Estimates for ideal, clean interfaces

Al(111) on Ta2C(01−12) (anti-CdI2 structure) by ML-r2SCAN+rVV10 (remark: this method has passed no lab check, and failed one on pairs that react) => work of separation (WoS) 3.4 J/m2
Li(110) in contact with ZrSiO4(101) (zircon type) by ML-r2SCAN+rVV10 (remark: this method failed a lab check: a work of adhesion's change between two substrates) => work of separation (WoS) 1.9 J/m2
V3Sn(100) (Pm-3n) on top of Pt2Te3(0001) (R-3m) by ML-r2SCAN+rVV10 => work of interfacial separation 1.9 J/m2
Pm-3m ErMg(110) on Pm-3m LaAlO3(110) by ML-r2SCAN+rVV10 (remark: this method failed a lab check: work of separation) => work of interfacial separation 2.5 J/m2